formula, space group, functional, estimated derivative of the smallest direct gap with respect to ln V [eV]
Cd4TeOS2, I-42m, ML-r²SCAN+rVV10, -1.67